TaIrCoO6 in P42nm by ML-r²SCAN+U -> c-axis hole mass m_h,c 6 m0
Sr3LiSbO6 in R-3c by ML-r²SCAN -> c-axis hole mass m_h,c 2.6 m0